At the ML-r2SCAN, averaged at 300 K, over all directions level, CsYTe3O8 (R-3) shows an average hole effective mass of 4.7 mₑ. At the ML-r²SCAN level, the Ti9Ru9InGaSi16(001) surface (Pmmm, no. 47) shows an adsorption energy of NH3 calculated with the r²SCAN functional of -0.93 eV. At the ML-r²SCAN level, Y6ScTiS12 (P-62m, no. 189) shows a shear modulus of 39.1 GPa. According to ML-r2SCAN+rVV10 with HSE06 band edges, a NbSe2 contact to 1L-WS2 (remark: this method failed a lab check) has a Schottky barrier height for electrons of 1.75 eV. According to ML-r²SCAN, the (110) surface of CsCo2As2 (I41md) has an E_vac − E_F of 2.63 eV. At the ML-r2SCAN+rVV10 level, Cs2InGaF6 (R3) shows an average electron effective mass of 1.02 mₑ. According to ML-HSE06, LaCoInO5 (C2/c) has a high-frequency dielectric constant ε_∞ of 4.85. According to ML-evGW0, SbO(AsO4) (C2/c) has a predicted band-gap energy of 5.36 eV. At the ML-r²SCAN level, Mn4GaSn3Pd24 (P2_12_12, no. 18) shows a plasma frequency ω_p of 3.23 eV. At the ML-HSE06 level, Rb substituting for Zn (RbZn) in Ag2Zn3F8 (C2/m, no. 12) (remark: further charges may be stable) shows a trap level E_t − E_v (0/-) of 0.80 eV. At the ML-HSE06 level, antisite Pb on the Rb sublattice (PbRb) in Rb4PbO4 (P-1, no. 2) (remark: further charges may be stable) shows a trap level E_t − E_v (+/0) of 2.77 eV. According to ML-r2SCAN+rVV10, Zr21P64H15 glass (2.341 g/cm3) (remark: a learned potential made the glass) has a formation energy per atom of -0.48 eV atom⁻¹.